Neural-network predictions for materials that may not exist.

an ML model of a dielectric-dependent hybrid+SOC run on CaxPb1−xZrO3 (x = 0.5)/PbSnO3 heterostructure on a (001) Y0.5Bi0.5Sc0.25Lu0.75O3 substrate (remark: this method failed a lab check) finished: Ec(PbSnO3) - Ec(Ca0.5Pb0.5ZrO3) = -1.80 eV
ML-r2SCAN+rVV10 run on cubic In2WN4 (indium tungsten nitride) (Fd-3m, #227), (311) slab finished: valence band maximum below the vacuum level = 5.12 eV
ML-r2SCAN run on trigonal CsZnAl3O6 (cesium zinc aluminum oxide) (P321, #150) finished: effective mass of holes = 4.6 mₑ
ML-r2SCAN+rVV10 run on CsAgThSe3 (Cmcm) finished: bulk elastic modulus = 30.0 GPa
ML-r2SCAN run on amorphous SiO2/HfO2 with an oxide layer of 75% Ga and 25% Ba (remark: a learned potential made the glass; this method failed a lab check; the HfO2 is largely crystalline) finished: Vth shift = -0.409 V
ML-r2SCAN run on rhombohedral Ca8Mg4RuPt2O18 (R-3c, #167) (remark: without LO-TO splitting) finished: highest phonon wavenumber at q = 0 (without LO–TO splitting) = 691 1/cm
ML-r2SCAN run on monoclinic Sr3Al2N4 (strontium aluminum nitride) (C2/c, #15), absolute temperature 300 K finished: κ_lat without phonon-isotope scattering = 4.5 W/m-K
ML-r2SCAN run on cubic Y-Cu compound Y7Cu (Fm-3m, #225), (100) slab finished: γ_surf = 0.95 J m⁻²
an ML model of a dielectric-dependent hybrid+SOC run on LaGa0.75Sc0.25O3/NaNb0.5Sb0.5O3 on SrSnO3(001) (remark: this method failed a lab check) finished: Ec(NaNb0.5Sb0.5O3) - Ec(LaGa0.75Sc0.25O3) = -2.34 eV
ML-r2SCAN+rVV10 with HSE06 band edges run on cubic mercury sulfide (HgS) (F-43m, #216), Li replacing Hg (LiHg) (remark: further charges may be stable) finished: (-/0) acceptor level above the valence band = 0.04 eV
ML-HSE06 run on rhombohedral Mn2FeTaO6 (manganese iron tantalum oxide) (R3, #146), Ta vacancy defect (VTa) (remark: further charges may be stable) finished: (-/0) acceptor level above the valence band = 0.73 eV
ML-DD-RSH-CAM with spin-orbit coupling run on monoclinic PbBa15Te8S8 (C2, #5) finished: estimated electronic band gap = 2.79 eV
ML-r2SCAN run on hexagonal Li5MgB5 (lithium magnesium boride) (P-6m2, #187) finished: plasma energy ħω_p = 4.44 eV
ML-r2SCAN+rVV10 run on orthorhombic Cs2AgCuBr4 (cesium silver copper bromide) (Fddd, #70) finished: effective mass of holes = 4.4 mₑ
ML-r2SCAN and r2SCAN+rVV10 run on Fe2GeTe2Se (Cmc21) finished: εs = 16.4
ML-r2SCAN run on monoclinic Pr2S4O11 (C2/c, #15) finished: ΔHf = -2.10 eV atom⁻¹
ML-r2SCAN+rVV10 run on CaF2 (110) with a RuAl (110) overlayer (remark: this method failed a lab check) finished: work of separation = 0.56 J m⁻²
ML-r2SCAN run on monoclinic ordered CaAl1.5Ga0.5SnAs4 (Cc, #9) finished: modulus of rigidity = 24.4 GPa
ML-HSE06+SOC run on Ge/AlP1−xSbx (x = 0.375) heterostructure on a (001) GaAs substrate (remark: this method failed a lab check) finished: Ec(AlP0.625Sb0.375) - Ec(Ge) = -0.18 eV
ML-r2SCAN+rVV10 run on tetragonal MgGa2SiAs4 (P-42m, #111) finished: ΔHf = -0.36 eV atom⁻¹
ML-r2SCAN+U+rVV10 run on monoclinic RbFeInCl6 (rubidium iron indium chloride) (C2, #5) finished: me* = 10.2 mₑ
ML-r2SCAN+rVV10 run on tetragonal ordered MgTe0.5Se0.5 (I-42d, #122) finished: direction-averaged coefficient of linear thermal expansion (CLTE) at 300 K = 5.5 ppm/°C
ML-r2SCAN+rVV10 run on rhombohedral Tl2SrSe2 (thallium strontium selenide) (R-3m, #166) finished: estimated electronic band gap = 1.53 eV
ML-r2SCAN run on Rb2Al2Sb2O7 (P-3m1), at 300 K finished: κ_lat without phonon-isotope scattering = 2.64 W/m-K
ML-r2SCAN+rVV10 run on monoclinic C2I6ClAgN7 (P2_1/c, #14), neutral Cl vacancy defect (VCl), at the Cl-rich extreme finished: formation energy E_f = 1.36 eV
ML-r2SCAN run on tetragonal Zr-Ni-Ga compound ZrNiGa (P4/mmm, #123) finished: ρ(300 K) = 39.3 μΩ-cm
ML-r2SCAN run on orthorhombic HfZr2O6 (hafnium zirconium oxide) (Pbcn, #60) finished: estimated electronic band gap = 4.86 eV
ML-r2SCAN+U run on monoclinic Ca4La2Zr6Mn3O24 (C2/m, #12) finished: me* = 1.84 mₑ
ML-PBEsol run on YSc2S4 (Cmmm), (010) surface finished: WF = 3.85 eV
ML-HSE06 run on monoclinic C4H2Cl2N4O2 (C2/c, #15) finished: estimated electronic band gap = 3.58 eV
ML-r2SCAN+rVV10 run on tetragonal Y-Zn-Bi compound Y2ZnBi4 (P-4m2, #115) finished: estimated electronic band gap = 0.00 eV
ML-r2SCAN run on Sr10Mg7Ag32Sb6 (Cm) finished: plasma energy ħω_p = 2.57 eV